# Output of a DFT surrogate for known or invented materials

compound  symmetry  case  theory  remark  result
Zn₂RhPdAu₄  R3̄m  -  ML-r²SCAN  -  estimated E_gap 0.00 eV
PdPbBr₆ (010) surface  C2/c  -  ML-r²SCAN  -  ionization potential (IP) 7.10 eV
2L-MnC₄H₂O₄(H₂O)₂  -  -  ML-r²SCAN+rVV10  this method failed a lab check  ideal work of separation 0.483 J/m²
CaBrF6  P-1  -  ML-r²SCAN  -  effective mass of holes 11.9 mₑ
interface between Al₃Sc (111) and LaGaO₃ (120)  -  -  ML-r²SCAN+rVV10  this method failed a lab check  work of separation W_sep 1.53 J/m²
Ag₄Cu₃Zn₄AlSc₄  I4/m  -  ML-r²SCAN  -  plasma energy ħω_p 3.96 eV
Cs₆SbN  C2  vacancy-mediated Cs self-diffusion, ion charge: 1, path: the easiest  ML-HSE06 on a learned potential's paths  -  diffusion barrier 0.23 eV
film of largely disordered Ta₃Ni on a-ZrO₂, with 4.5 O/nm² at the interface  -  -  ML-r²SCAN  a learned potential made the glass; this method failed a lab check  gate electrode EWF 3.87 eV
Si (001) contacted by IrGa, with P segregated at the interface  -  -  ML-r²SCAN with HSE06 band edges  this method failed a lab check  φBn 0.47 eV
I4/mmm Sr2TiO4(001) on P4/nmm NaMgAs(001)  -  -  ML-r²SCAN+rVV10  this method failed a lab check  work of separation W_sep 0.68 J/m²
Zn12Ti23GeO60  Cm  (31-2) surface, from the bulk band edges  ML-HSE06  -  ionization potential (IP) 8.13 eV
TbOI  P2₁/c  temperature: 300  ML-r²SCAN+rVV10  -  average LTC at room temperature excluding isotope scattering, from r2SCAN Boltzmann transport calculations 3.21 W/(m·K)
Rh₄Ta (121) surface  I4/m  -  ML-RPBE  -  RPBE adsorption energy of N -0.58 eV
melt-quenched amorphous Si₀.₈₇Sc₀.₁₃O₁.₃₆N₀.₃₈₄  -  -  an ML model of a learned potential  -  ρ_mass 2.58 g/cm^3
Al₂SrSb₂O₇  R32  Hᵢ, under the most favorable growth conditions for the defect  ML-r²SCAN with HSE06 band edges  further charges may be stable  ΔHf (EF = E_VBM + Eg/2) 0.99 eV
P63/mmc TiSe(10-10) on I4/mmm Pa(110)  -  -  ML-r²SCAN+rVV10  this method failed a lab check  work of separation W_sep 2.11 J/m²
melt-quenched amorphous Ga₁₃Ge₄₁Te₂₆Se₂₀ (at.%)  -  -  an ML model of a learned potential  -  ρ_mass 5.04 g/cm^3
amorphous Si69La31 oxynitride with 20% N  -  -  ML-r²SCAN with HSE06's shift  a learned potential made the glass; this method failed a lab check  estimated optical band gap Eg from the Tauc plot 5.18 eV
amorphous Ti43Y37B20 oxide  -  -  ML-r²SCAN with HSE06's shift  a learned potential made the glass; this method failed a lab check  estimated optical band gap Eg from the Tauc plot 4.36 eV
BaSrY4Al4Se14  Pmn21  at 300 K  ML-r²SCAN+rVV10  -  isotope-pure lattice thermal conductivity (LTC) 0.58 W/(m·K)
Ti5RhSb2  I4/mcm  neutral Sb vacancy, Sb-rich  ML-r²SCAN+rVV10  -  ΔEf 3.72 eV
SiSnPdO₅  I4₁/amd  -  ML-r²SCAN  -  average LTC at room temperature excluding isotope scattering, from r2SCAN Boltzmann transport calculations 14.7 W/(m·K)
PtGd₂O₅  P4/n  V_Pt×, Pt-rich  ML-r²SCAN  -  ΔEf 4.34 eV
Pb (111)–GaTe monolayer interface  -  -  ML-r²SCAN+rVV10 with HSE06 band edges  this method failed a lab check  φBn 0.44 eV